Surrogate-model predictions

At the ML-r²SCAN+rVV10 level, P41212 Ti5Si4(001) on Fm-3m Tl2PtCl6(100) (remark: this method failed a lab check: work of separation) shows an ideal work of separation (W_sep) of 1.87 J m-2.

At the ML-r²SCAN+rVV10 level, Im-3m Fe(100) on Fm-3m SrSe(100) (remark: this method failed a lab check: work of separation) shows an ideal work of separation (W_sep) of 0.84 J m-2.

At the ML-r²SCAN+rVV10 level, strontium hafnate (001) on a Ga₂AsP (100) [zincblende (110)] substrate shows an ideal work of separation (W_sep) of 1.27 J m-2.

According to ML-r²SCAN+rVV10, dinickel boride (110) on a ferroelectric orthorhombic zirconia (100) substrate (remark: this method failed a lab check: work of separation) has an ideal work of separation (W_sep) of 1.78 J m-2.

According to ML-r²SCAN+rVV10, P63/mmc Pm(0001) on I4/mmm OsAl2(001) (remark: this method failed a lab check: work of separation) has an ideal work of separation (W_sep) of 2.98 J m-2.

According to ML-r²SCAN+rVV10, ruthenium ditelluride (110) on a copper germanium sulfide (010) substrate has an ideal work of separation (W_sep) of 0.93 J m-2.

According to ML-r²SCAN+rVV10, lead (100) on a Sr₄As₂O (001) substrate (remark: this method failed a lab check: work of separation) has an ideal work of separation (W_sep) of 0.74 J m-2.

According to ML-r²SCAN+rVV10, Pm-3m NdZn(110) on P-3m1 AgScSe2(10-12) (remark: this method failed a lab check: work of separation) has an ideal work of separation (W_sep) of 1.5 J m-2.